rhombohedral Si$_3$PtO in R$\bar{3}$c, neutral point defect V$_\text{O}$, O-rich regime
functional: ML-r2SCAN
formation energy: 4.2 eV

orthorhombic ScIrAl in Pnma
functional: ML-r2SCAN+rVV10
shear elastic modulus: 41 GPa

trigonal Zn$_2$Ti$_3$O$_8$ in P31c, T = 300 K
functional: ML-r2SCAN
lattice contribution to thermal conductivity in the isotopically pure limit: 5 W/m·K

AgMg4N2 in #1
functional: ML-r2SCAN
shear elastic modulus: 39 GPa

orthorhombic RbNaAgCl$_3$ in Cmcm
functional: ML-r2SCAN+rVV10
electron effective mass: 0.5 m0

(SiO$_2$)$_{0.734}$(Na$_2$O)$_{0.152}$(Bi$_2$O$_3$)$_{0.114}$ glass
functional: ML-r2SCAN+rVV10
remark: a learned potential made the glass
Young's modulus: 52 GPa

monoclinic BaSrSb$_4$Pd$_3$Rh in P2/m
functional: ML-r2SCAN
predicted band gap E$_g$: 0.0 eV

rhombohedral ScHfC$_2$ in R$\bar{3}$m
functional: ML-r2SCAN
B$_0$: 202 GPa

Mg5AuIn in P4/mmm
functional: ML-r2SCAN
plasma energy: 6.2 eV

GaSb/In$_{0.4375}$Al$_{0.1875}$Ga$_{0.375}$As interface, coherently strained to (001)-oriented InP
functional: ML-HSE06 + SOC
remark: this method failed a lab check
band offset VBM(GaSb) − VBM(In$_{0.4375}$Al$_{0.1875}$Ga$_{0.375}$As): 0.9 eV

monoclinic mercury chromium sulfide in C2/m
functional: ML-r2SCAN+D4
predicted band gap E$_g$: 0.9 eV

Ge–amorphous Ti$_{0.7}$Mg$_{0.3}$O$_{1.7}$ interface
functional: ML-r2SCAN with hybrid band edges
remark: a learned potential made the glass; this method failed a lab check
conduction band offset (Ti$_{0.7}$Mg$_{0.3}$O$_{1.7}$ relative to Ge): 1.5 eV

GaN(0001)/Sn interface
functional: ML-r2SCAN with HSE06 band edges
remark: this method failed a lab check
electron injection barrier: 0.9 eV

P63/mmc CuAlO2(10-10) on Pnnm RuAs2(001), fit 2
functional: ML-r2SCAN+rVV10 with HSE06 band edges
band offset VBM(CuAlO$_2$) − VBM(RuAs$_2$): -1.3 eV

monolayer MoSe$_2$ supported on Tl(10$\bar{1}$0)
functional: ML-r2SCAN+rVV10
unrelaxed work of adhesion: 0.4 J m⁻²

Ti2Pt9Cu in P4/mmm
functional: ML-r2SCAN
B$_0$: 254 GPa

orthorhombic ZrTiN(021) in Cmmm
functional: ML-r2SCAN
work function: 3.7 eV

amorphous Hf59Si17Cu12Ta12 oxide
functional: ML-r2SCAN+rVV10
remark: a learned potential made the glass
Young's modulus: 118 GPa

cubic rubidium hexafluoromanganate(IV)
functional: ML-HSE06
high-frequency dielectric constant ε$_∞$: 2.1

Hg0.5625Cd0.0625Mg0.375Te/InAs on CdTe(001)
functional: ML-HSE06 + SOC
remark: this method failed a lab check
band offset CBM(InAs) − CBM(Hg$_{0.5625}$Cd$_{0.0625}$Mg$_{0.375}$Te): -0.8 eV

amorphous SiO$_2$/HfO$_2$ with a mixed-oxide dipole layer (75% Tb, 25% P)
functional: ML-r2SCAN
remark: a learned potential made the glass; this method failed a lab check; the HfO2 is largely crystalline
gate threshold voltage shift: -0.36 V

AuGa2 on CdTe(110)
functional: ML-r2SCAN
interface energy E$_{int}$: 0.6 J m⁻²

tetragonal copper gallium sulfide in I$\bar{4}$2d, T = 300 K
functional: ML-r2SCAN+rVV10
lattice contribution to thermal conductivity in the isotopically pure limit: 12 W/m·K

tetragonal Mg$_2$NiSn$_2$ in I4$_1$/amd, Sn–Mg antisite pair, charge: 0
functional: ML-r2SCAN
ΔE for site exchange of a nearby atom pair: 1.1 eV